Ba12Ge3As8P4 in P21/m, (10-3) surface, from the bulk band edges by ML-DFT-HSE06 → E_vac − E_VBM 3.15 eV
monoclinic ordered SrTe0.2S0.8 in C2/m, (110) slab, from the bulk band edges by ML-DFT-HSE06 → E_vac − E_VBM 4.78 eV
orthorhombic BiGaO3 in Pnma, (110) slab, from the bulk band edges by ML-DFT-HSE06 → E_vac − E_VBM 6.36 eV
tetragonal Ag2MgSnS4 in I-42m, (102) slab, from the bulk band edges by ML-DFT-HSE06 → E_vac − E_VBM 6.52 eV
tetragonal AgY3As2Te2 in P-4m2, (001) slab, from the bulk band edges by ML-DFT-HSE06 → E_vac − E_VBM 5.23 eV
rhombohedral Ga7Hg8As7S10 in R3m, (11-20) slab, from the bulk band edges by ML-DFT-r2SCAN → E_vac − E_VBM 5.24 eV
monoclinic BaBe2MnF8 in C2/m, (201) slab, from the bulk band edges by ML-r2SCAN+U+rVV10 → E_vac − E_VBM 6.82 eV
monoclinic Ca5Ag6O12 in P2/c, (001) slab, from the bulk band edges by ML-DFT-r2SCAN → E_vac − E_VBM 5.07 eV